Surrogate-model predictions

polar orthorhombic HfO2, Ru in interstitial configuration with charge +2; ML-estimated r2SCAN; migration barrier: 3.05 eV
litharge-type SnO, 0 state of Pt in interstitial configuration; estimated HSE06; migration barrier: 0.9 eV